Values estimated by a neural network for possibly hypothetical materials

ML-r²SCAN run on Mg₃Ag₄Y₄ (Immm) finished: room-temperature resistivity = 44.9 μΩ-cm
ML-r2SCAN with HSE06's shift run on amorphous hafnium magnesium oxide (Hf₀.₈₇Mg₀.₁₃O₁.₈₇) (remark: a learned potential made the glass; this method failed a lab check) finished: estimated optical band gap (Tauc) = 5.53 eV
ML-r2SCAN with HSE06's shift run on amorphous silicon titanium aluminum oxide (Ti/(Si+Ti+Al) = 0.35, Al/(Si+Ti+Al) = 0.26) (remark: a learned potential made the glass; this method failed a lab check) finished: estimated optical band gap (Tauc) = 4.46 eV
ML-HSE run on SrSn₂(PO₄)₂(101̄7) surface (R3̄), from the bulk band edges finished: IP = 6.40 eV